Approximate values from a learned model (not calculations):

ML-DFT (r2SCAN) predicts that SrSc2SnC (P4/mmm) has a DOS at the Fermi level (SOC included) of 0.091 per eV per atom.
ML-DFT (r2SCAN) gives Li8PtCu2 (C2/m) a DOS at the Fermi level (SOC included) of 0.334 per eV per atom.
ML-DFT (r2SCAN) gives HfCoNiAs (F-43m) a DOS at the Fermi level (SOC included) of 0.177 per eV per atom.
ML-DFT (r2SCAN) predicts that PtAu (R-3m) has a DOS at the Fermi level (SOC included) of 0.615 per eV per atom.
ML-DFT (r2SCAN) predicts that Sr2Mg4InSn3 (P-4m2) has a DOS at the Fermi level (SOC included) of 0.233 per eV per atom.
ML-DFT (r2SCAN) gives HfMnN4 (F-43m) a DOS at the Fermi level (SOC included) of 0.244 per eV per atom.
ML-r2SCAN+rVV10 predicts that Y6IrBi2 (P-62m) has a DOS at the Fermi level (SOC included) of 0.513 per eV per atom.
ML-DFT (r2SCAN) predicts that Ra2Pt2In (C2/m) has a DOS at the Fermi level (SOC included) of 0.459 per eV per atom.